Machine-learning estimates for possibly hypothetical materials (not calculations).

crystal	functional	remark	mass density [g cm⁻³]
amorphous C14Co76Nb10	ML-DFT (r2SCAN)	a learned potential made the glass	8.54